Estimates, from a fitted model

# ML-estimated volume per atom V₀ [Å³]; ML-estimated formation enthalpy [eV/atom]
Ba<sub>2</sub>Nd<sub>1.4</sub>Eu<sub>0.6</sub>Fe<sub>4</sub>O<sub>11</sub>: 12.78 -2.62
Lu<sub>3</sub>Ta<sub>4</sub>In<sub>3</sub>O<sub>19</sub>: 12.11 -3.05
ErNb<sub>3</sub>Tl<sub>4</sub>Te<sub>6</sub>S<sub>23</sub>: 25.3 -0.53
TbTiBr<sub>5</sub>O<sub>16</sub>: 14.94 -0.72
AlPd4.5Ta0.5I2: 20.3 -0.53
Pbam DyCo3O5: 10.73 -2.02
Tl<sub>2</sub>NiS<sub>2</sub>O<sub>14</sub>H<sub>12</sub>: 10.88 -1.16
C<sub>10</sub>H<sub>8</sub>I<sub>2</sub>MnN<sub>2</sub>: 14.03 -0.02
CaNO3Cl: 15.15 -1.47
Cr2Y15S26: 21.4 -2.15
Fd-3m BiPd<sub>2</sub>: 18.01 -0.29
Te<sub>1.4</sub>Pt<sub>0.6</sub>C: 23.5 0.26
GaPH<sub>9</sub>C<sub>3</sub>Br<sub>3</sub>O: 14.71 -0.39
SbWSeBr<sub>9</sub>: 32.8 -0.54
Si<sub>9</sub>AgH<sub>10</sub>Se<sub>3</sub>N: 16.85 -0.12
Tb<sub>2</sub>P<sub>6</sub>Ge<sub>4</sub>Au: 20.2 -0.56
Li<sub>2</sub>MoW<sub>2</sub>O<sub>9</sub>: 10.81 -2.26
LiCa<sub>2</sub>BC<sub>2</sub>: 14.62 -0.37
Sr0.82Mg0.18TiO3: 11.59 -3.44
C5H16S0.06P1.94O10N2: 8.84 -0.97
CeRhO<sub>2</sub>: 13.89 -2.58
R-3m CdZrN<sub>2</sub>: 12.93 -0.98
Cs3Cu2Cl5.6Br1.4: 30.8 -1.53
Fm-3m Ni<sub>7</sub>Ta: 11.53 -0.21